Formula, Space group, System, Theory, Isotopically pure κ_ph [W/(m·K)]
SnGa6Gd2B8O26, P64, at 300 K, ML-r²SCAN, 5.4